Estimates from a network trained on simulations (not first-principles results)

We ran ML-r2SCAN with HSE06 band edges on H at an interstitial site in silicon carbide (SiC) in No. 156 (defect formation energy minimized over growth conditions) (remark: further charges may be stable) and found that its formation energy with Fermi level in mid gap is 2.79 eV.
We ran ML-r2SCAN on BaPd4As2 in No. 65 and found that its energy of formation is -0.66 eV per atom.
We ran ML-r2SCANh on MgCa3Ge4O12 in No. 123 and found that its electronic permittivity is 3.70.
We ran ML-r2SCAN on Cu3V deposited on ZrO2 (remark: a learned potential made the glass; this method failed a lab check) and found that its effective work function is 4.05 eV.